Estimates for ideal, clean interfaces

1. rhombohedral YI$_{3}$(0001) with an orthorhombic Cd$_{2}$GeAs$_{4}$(100) overlayer: ML-predicted r2SCAN+rVV10 ideal work of separation 0.22 J/m2
2. Cmcm Y3Ge4(001) on P-3m1 TiSe2(0001): ML-predicted r2SCAN+rVV10 ideal work of separation 1.2 J/m2
3. orthorhombic Ti$_{3}$B$_{4}$(001) with an orthorhombic SrSn(111) overlayer: ML-predicted r2SCAN+rVV10 ideal work of separation 1.67 J/m2
4. hexagonal YSi$_{2}$(11-20) with a full-Heusler Co$_{2}$FeAl(111) overlayer: ML-predicted r2SCAN+rVV10 ideal work of separation 4.1 J/m2
5. cubic ThN(100) with a CaF2-type NiSi$_{2}$(110) overlayer: ML-predicted r2SCAN+rVV10 ideal work of separation 2.33 J/m2
6. interface between Ag(001) and HfO$_{2}$(101) (tetragonal zirconia type): ML-predicted r2SCAN+rVV10 (remark: this method failed a lab check: a work of adhesion's change between two substrates) ideal work of separation 0.76 J/m2
7. rhombohedral InSe(0001) with a rhombohedral RbHoS$_{2}$(0001) overlayer: ML-predicted r2SCAN+rVV10 ideal work of separation 0.21 J/m2
8. monoclinic Zn$_{3}$Mo$_{2}$O$_{9}$(101) with a fcc Cu(100) overlayer: ML-predicted r2SCAN+rVV10 (remark: this method failed a lab check: work of separation) ideal work of separation 0.82 J/m2
9. P63/mmc Mg(10-10) on Pm-3m CoAl(111): ML-predicted r2SCAN+rVV10 ideal work of separation 2.91 J/m2
10. tetragonal Ta$_{2}$Ni(110) with a cubic Ni$_{3}$Ge(111) overlayer: ML-predicted r2SCAN+rVV10 ideal work of separation 5.3 J/m2
11. orthorhombic WTe$_{2}$(001) with a tetragonal CuMnAs(001) overlayer: ML-predicted r2SCAN+rVV10 ideal work of separation 1.1 J/m2
12. R-3m Sb(0001) on Pmmn TaNi3(001): ML-predicted r2SCAN+rVV10 ideal work of separation 2.32 J/m2
13. orthorhombic CrSBr(001) with a cubic InSb(100) overlayer: ML-predicted r2SCAN+rVV10 ideal work of separation 0.24 J/m2
14. rhombohedral Ni$_{3}$C(01-12) with a marcasite-type NiSb$_{2}$(110) overlayer: ML-predicted r2SCAN+rVV10 ideal work of separation 3.11 J/m2
15. hexagonal YGa$_{2}$(10-11) with a hexagonal Pt$_{2}$B(0001) overlayer: ML-predicted r2SCAN+rVV10 ideal work of separation 3.39 J/m2
16. hexagonal TaSi$_{2}$(0001) with a cubic ScPt(110) overlayer: ML-predicted r2SCAN+rVV10 ideal work of separation 3.24 J/m2
17. interface between CuPd(110) and anti-rutile-structured Ti$_{2}$N(101): ML-predicted r2SCAN+rVV10 (remark: this method has passed no lab check, and failed one on pairs that react) ideal work of separation 3.47 J/m2
18. fcc Cu(100) with a cubic TiN(100) overlayer: ML-predicted r2SCAN+rVV10 ideal work of separation 1.76 J/m2
19. I4/mmm In(110) on Fd-3m LaNi2(100): ML-predicted r2SCAN+rVV10 ideal work of separation 2.36 J/m2
20. rhombohedral NaTmS$_{2}$(10-14) with a cubic ScPt(110) overlayer: ML-predicted r2SCAN+rVV10 (remark: this method failed a lab check: work of separation) ideal work of separation 1.26 J/m2
21. bct In(101) with a trigonal Ti$_{2}$O(0001) overlayer: ML-predicted r2SCAN+rVV10 ideal work of separation 2.71 J/m2
22. orthorhombic Sr$_{2}$Si(100) with an orthorhombic TiGe$_{2}$(111) overlayer: ML-predicted r2SCAN+rVV10 (remark: this method failed a lab check: work of separation) ideal work of separation 1.4 J/m2
23. orthorhombic CaBr$_{2}$(100) with a D019 Ti$_{3}$Al(10-10) overlayer: ML-predicted r2SCAN+rVV10 (remark: this method failed a lab check: work of separation) ideal work of separation 0.82 J/m2
24. interface between Cd(0001) and ζ-Fe2N-structured W$_{2}$C(101): ML-predicted r2SCAN+rVV10 (remark: this method has passed no lab check, and failed one on pairs that react) ideal work of separation 2.22 J/m2
25. tetragonal TaRu(110) with an orthorhombic V$_{3}$B$_{4}$(001) overlayer: ML-predicted r2SCAN+rVV10 ideal work of separation 5.32 J/m2
26. CsCl-type TiRe(100) with a cubic Nb$_{3}$Al$_{2}$C(100) overlayer: ML-predicted r2SCAN+rVV10 ideal work of separation 6.49 J/m2
27. trigonal SrGeTeO$_{6}$(0001) with a face-centered cubic Pt(111) overlayer: ML-predicted r2SCAN+rVV10 (remark: this method failed a lab check: work of separation) ideal work of separation 0.66 J/m2
28. Cmc21 HfGeTe4(010) on P-4m2 InGaP2(100) [zincblende (110)]: ML-predicted r2SCAN+rVV10 ideal work of separation 0.41 J/m2
29. P4mm BaTiO3(110) on Cmc21 Ca3Ti2O7(100): ML-predicted r2SCAN+rVV10 ideal work of separation 0.73 J/m2
30. Ni(111) on W2C(101) (ζ-Fe2N structure): ML-predicted r2SCAN+rVV10 (remark: this method has passed no lab check, and failed one on pairs that react) ideal work of separation 4.28 J/m2
31. FeSi-type PdGa(100) with a tetragonal MoO$_{2}$(100) overlayer: ML-predicted r2SCAN+rVV10 ideal work of separation 0.99 J/m2
32. orthorhombic InI(010) with a trigonal HfS$_{2}$(0001) overlayer: ML-predicted r2SCAN+rVV10 ideal work of separation 0.29 J/m2